Estimates for ideal, clean interfaces

## ZrRh$_{3}$(100)/Pt(110) interface
ML-estimated r2SCAN+rVV10 results
W$_{sep}$: 5.01 J m⁻²

## Cd(0001) on ZrO2(210) (polar orthorhombic hafnia structure)
ML-estimated r2SCAN+rVV10 results
remark: this method failed a lab check: a work of adhesion's change between two substrates
W$_{sep}$: 0.66 J m⁻²

## HfSiS(001)/Bi$_{2}$Te$_{2}$S(0001) interface
ML-estimated r2SCAN+rVV10 results
remark: this method failed a lab check: work of separation
W$_{sep}$: 0.34 J m⁻²

## P63/mmc Zr(10-10) on Pnma Nb2C(100)
ML-estimated r2SCAN+rVV10 results
W$_{sep}$: 5.48 J m⁻²

## Y$_{3}$Ge$_{4}$(001)/TmMg(100) interface
ML-estimated r2SCAN+rVV10 results
W$_{sep}$: 2.56 J m⁻²

## Be(0001)/Ti-terminated Ti$_{2}$SC(0001) (211 MAX type) stack
ML-estimated r2SCAN+rVV10 results
remark: this method has passed no lab check, and failed one on pairs that react
W$_{sep}$: 4.11 J m⁻²

## F-43m LiAlSi(110) on P42/mnm GeO2(110)
ML-estimated r2SCAN+rVV10 results
W$_{sep}$: 1.31 J m⁻²

## Zn(0001)/ScNiBi(110) interface
ML-estimated r2SCAN+rVV10 results
remark: this method failed a lab check: work of separation
W$_{sep}$: 1.54 J m⁻²

## Fddd TiGe2(010) on I4/mmm In(101)
ML-estimated r2SCAN+rVV10 results
W$_{sep}$: 1.38 J m⁻²

## hexagonal Co(0001)/Bi$_{2}$Te$_{3}$(0001) interface
ML-estimated r2SCAN+rVV10 results
remark: this method failed a lab check: work of separation
W$_{sep}$: 1.21 J m⁻²

## TiTc(110)/KErTe$_{2}$(10$\bar{1}$4) interface
ML-estimated r2SCAN+rVV10 results
remark: this method failed a lab check: work of separation
W$_{sep}$: 1.64 J m⁻²

## P6222 NbSi2(0001) on C2/c Nb2O5(100)
ML-estimated r2SCAN+rVV10 results
remark: this method failed a lab check: work of separation
W$_{sep}$: 1.68 J m⁻²

## CuRhO$_{2}$(01$\bar{1}$2)/Mg$_{2}$SiO$_{4}$(100) interface
ML-estimated r2SCAN+rVV10 results
W$_{sep}$: 1.53 J m⁻²

## Ti$_{2}$GaN(10$\bar{1}$1)/NbB$_{2}$(0001) interface
ML-estimated r2SCAN+rVV10 results
W$_{sep}$: 4.2 J m⁻²

## ZrB$_{12}$(100)/Ag(100) interface
ML-estimated r2SCAN+rVV10 results
W$_{sep}$: 1.96 J m⁻²

## FeNi$_{3}$(100)/FeP$_{2}$(101) interface
ML-estimated r2SCAN+rVV10 results
remark: this method failed a lab check: work of separation
W$_{sep}$: 4.06 J m⁻²

## HfIr$_{3}$(110)/Co$_{2}$MnSi(110) interface
ML-estimated r2SCAN+rVV10 results
W$_{sep}$: 5.15 J m⁻²

## I4/mmm TiGa3(112) on Fd-3m PrPt2(110)
ML-estimated r2SCAN+rVV10 results
W$_{sep}$: 3.02 J m⁻²

## CaHI(001)/KH(100) interface
ML-estimated r2SCAN+rVV10 results
W$_{sep}$: 0.18 J m⁻²

## MgAg(110)/OsSb$_{2}$(110) interface
ML-estimated r2SCAN+rVV10 results
remark: this method failed a lab check: work of separation
W$_{sep}$: 1.59 J m⁻²

## Cr$_{2}$AlC(0001)/GaF$_{3}$(10$\bar{1}$4) interface
ML-estimated r2SCAN+rVV10 results
remark: this method failed a lab check: work of separation
W$_{sep}$: 1.97 J m⁻²

## I41/amd Sn(101) on Pnma Ca2Sn(100)
ML-estimated r2SCAN+rVV10 results
remark: this method failed a lab check: work of separation
W$_{sep}$: 1.32 J m⁻²

## PrCd(110)/Pd(111) interface
ML-estimated r2SCAN+rVV10 results
W$_{sep}$: 3.79 J m⁻²

## Pt$_{2}$B(0001)/Ag$_{2}$SeO$_{4}$(001) interface
ML-estimated r2SCAN+rVV10 results
remark: this method failed a lab check: work of separation
W$_{sep}$: 1.56 J m⁻²

## Os(0001)/OsO$_{2}$(110) (rutile type) stack
ML-estimated r2SCAN+rVV10 results
remark: this method has passed no lab check, and failed one on pairs that react
W$_{sep}$: 2.57 J m⁻²

## Ag(001) on KCl(110) (rock salt structure)
ML-estimated r2SCAN+rVV10 results
remark: this method failed a lab check: a work of adhesion's change between two substrates
W$_{sep}$: 0.44 J m⁻²

## NbAu$_{2}$(10$\bar{1}$1)/Be(0001) interface
ML-estimated r2SCAN+rVV10 results
W$_{sep}$: 3.3 J m⁻²

## Cu(110)/Co$_{2}$Si(001) interface
ML-estimated r2SCAN+rVV10 results
W$_{sep}$: 4.35 J m⁻²

## Fm-3m NbN(100) on Fm-3m HoS(100)
ML-estimated r2SCAN+rVV10 results
W$_{sep}$: 1.41 J m⁻²

## TbAs(100)/CuAl$_{2}$(110) interface
ML-estimated r2SCAN+rVV10 results
W$_{sep}$: 1.4 J m⁻²

## Ir$_{2}$P(110)/Y$_{2}$C(0001) interface
ML-estimated r2SCAN+rVV10 results
W$_{sep}$: 3.68 J m⁻²

## YbPd(111)/RuGa$_{2}$(001) interface
ML-estimated r2SCAN+rVV10 results
remark: this method failed a lab check: work of separation
W$_{sep}$: 3.12 J m⁻²